# Machine-learning estimates for real and hypothetical materials (not calculations)

When RbLaS₂(0001) [R-3m] on CaNb₂O₆(010) [Pbcn] is calculated with ML-r2SCAN+rVV10 with HSE06 band edges, the valence-band edge of the film above that of the substrate is 4.61 eV. We ran ML-r2SCAN+rVV10 on Sc₁₈Cu₃Bi₂Se₃₇ [P4mm] and found that its plasma frequency ω_p is 2.24 eV. When the V_Cd defect in Li₂CdGeSe₄ [I-42m] (in the growth regime where the defect forms most readily) is calculated with ML-r2SCAN+rVV10 with HSE06 band edges (remark: further charges may be stable), the ΔH_f (E_F = E_VBM + E_g/2) is 1.39 eV. When the junction between LaY₀.₇₅Al₀.₂₅O₃ and Sr₀.₅Pb₀.₅Zr₀.₂₅Sn₀.₇₅O₃ on a (001) Ba₀.₅Pb₀.₅TiO₃ substrate is calculated with an ML model of a dielectric-dependent hybrid + SOC (remark: this method failed a lab check), the valence-band edge of the first layer above that of the second layer is -0.41 eV. When AlGaSi₂Se₆ [P-1] is calculated with ML-r2SCAN and r2SCAN+rVV10, the high-frequency dielectric constant is 6.81. When S on Sb's site in TaRuSb [F-43m] is calculated with ML-DD-RSH-CAM (remark: further charges may be stable), the (+1/0) thermodynamic transition level above the valence band edge is 1.17 eV. We ran ML-r2SCAN+U on MgMnSb₄O₁₂ [Cmmm] and found that its G-modulus is 92 GPa. We ran ML-RPBE on the (100) W₂Ga₅ surface [P4/mbm] and found that its RPBE E_ad(CO) is -1.55 eV. When the TaSi₂(10-10) [P6₄22]/SrCuAs(0001) [P6₃/mmc] contact is calculated with ML-r2SCAN+rVV10 with HSE06 band edges (remark: this method failed a lab check), the n-SBH is 0.69 eV. We ran ML-r²SCAN on the (010) Cr₅TaC₆ surface [C2/m] and found that its WF is 4.27 eV. We ran ML-r²SCAN on Pd₃Sn₂Ge [Pnma] and found that its compression modulus is 116 GPa. We ran ML-r2SCAN+rVV10 on CoAl(110)/Sr₂TiO₄(001) (remark: this method failed a lab check) and found that its ideal work of separation is 1.00 J m⁻².